Surrogate-model predictions

Task: estimate the estimated HSE result for the Mn<sub>i</sub>-V<sub>C</sub> complex in 3C-SiC (remark: shallow levels aren't counted).
Answer: (+/0) level relative to the valence band maximum 1.88 eV

Q: What does ML-predicted HSE give for the Ni<sub>i</sub>-B<sub>Hf</sub> complex in monoclinic HfO<sub>2</sub>?
A: The pairing energy for B<sub>Hf</sub>[−] + Ni<sub>i</sub>[0] → (B<sub>Hf</sub>-Ni<sub>i</sub>)[−] (positive means attraction) is 1.65 eV.